Rough figures, taken from calculations and perturbed at random

Within approximate HSE06, a pair made of a boron substitutional on carbon and a boron substitutional on carbon in 3C-SiC is found to have a transition level above valence band (-1/-2) of 1.73 eV. Al on La's site next to Ge on La's site in hexagonal La2O3 in P-3m1 was studied in approximate HSE06, where its binding energy (positive if they attract) (between neutral defects) equals 0.28 eV. Within approximate HSE06, a pair made of a lithium substitutional on gallium and interstitial hydrogen in GaN is found to have a binding energy (positive if they attract) (between neutral defects) of 4.64 eV. Vacancy-assisted diffusion of substitutional magnesium on aluminum sites in corundum Al$_{2}$O$_{3}$ in R$\bar{3}$c, #167 (4- charge state) was studied in approximate HSE06 (remark: 1 of the search's elastic bands or relaxations gave no result, which could hide a lower path; The guest and the vacancy have formal charges of one sign, so they may repel, and be kept together only by the definition), where its migration barrier (within the (0 0 1) plane) equals 2.73 eV. A pair made of a substitutional oxygen dopant and a substitutional phosphorus dopant in C in Fd$\bar{3}$m, #227 was studied in approximate HSE06, where its transition level above valence band (+1/0) equals 2.14 eV. A pair made of a zinc substitutional on indium and a zinc substitutional on indium in bixbyite In$_{2}$O$_{3}$ in Ia$\bar{3}$, #206 was studied in approximate HSE06 (remark: the host may rearrange around Zn_In–Zn_In(+1)), where its transition level above valence band (+1/0) equals 0.76 eV. Within approximate HSE06, a pair made of a silicon substitutional on yttrium and a vacant yttrium site in cubic Y$_{2}$O$_{3}$ (remark: the host may rearrange around Si_Y–v_Y(+1)) is found to have a transition level above valence band (+1/-2) of 1.92 eV. A pair made of a barium substitutional on hafnium and a lutetium substitutional on hafnium in monoclinic HfO$_{2}$ was studied in approximate HSE06 (remark: the host may rearrange around Ba_Hf–Lu_Hf(-1)), where its transition level above valence band (-1/-3) equals 1.49 eV.